Estimates, from a fitted model

Here we consider CdCr2O7SrTi, which has an ML-estimated zero-frequency dielectric constant of 45.5. The ML-estimated dielectric constant of SnCo2S3Pb5O21H6 is generally given as 17. For MnCoF6, the room-temperature ML-estimated static dielectric constant ε_s is 5.8. The ML-estimated static dielectric constant of TiO3 is roughly 23.